These calculated values have been blurred a little, so none is exact

approximate HSE06 gives the N–vacancy pair moving on the C sublattice in C [#227] (diamond-cubic, 1- charge state, unpaired electrons: 2) (remark: If the spin changes on the way, to 0 unpaired electrons, the barrier in r2SCAN could be as low as 5.76 eV; If the spin changes on the way, to 0 unpaired electrons, the barrier in HSE06 could be as low as 6.05 eV, or lower if opposite spins part) a 3D migration barrier of 6.61 eV.
approximate r2SCAN predicts that the Sb–vacancy pair moving on the As sublattice in AlAs (1+ charge state) (remark: The lowest form's or the saddle's largest moves, in the smaller cell and then in HSE06, add up to over 0.8 Å, so HSE06's value is less sure) has a 3D migration barrier of 2.56 eV.
approximate HSE06 predicts that W migration by the interstitial mechanism in GeO2 [P3121] (α-quartz, charge +2) (remark: r2SCAN's barrier changed by +0.51 eV from the smaller supercell to the larger, so it may not be converged in the cell's size; In r2SCAN a form with the displaced host atom further from the guest, or the host further rearranged, lies up to 0.1 eV below the lowest compact form) has a migration barrier along [0 0 1] of 1.34 eV.
approximate r2SCAN predicts that P_i diffusion in Cu2O [#224] (cuprite, 1- charge state) (remark: 1 of the search's elastic bands or relaxations gave no result, which could hide a lower path; In r2SCAN the search met a form with two or more host atoms on other elements' sites, 1.6 eV under the path's top; The lowest form's or the saddle's largest moves, in the smaller cell and then in HSE06, add up to over 0.8 Å, so HSE06's value is less sure) has a 3D migration barrier of 1.67 eV.
approximate HSE06 predicts that Cr_i diffusion in ZnSe (1+ charge state, unpaired electrons: 5) has a 3D migration barrier of 0.21 eV.
approximate r2SCAN gives the Ca–vacancy pair moving on the Zn sublattice in ZnTe (2- charge state) a 3D migration barrier of 1.64 eV.
approximate r2SCAN predicts that Ag migration by the interstitial mechanism in ZrO2 [P21/c] (monoclinic, charge +2, unpaired electrons: 1) has a 3D migration barrier of 2.58 eV.
approximate r2SCAN predicts that the Cu–vacancy pair moving on the Pt sublattice in Pt has a 3D migration barrier of 1.18 eV.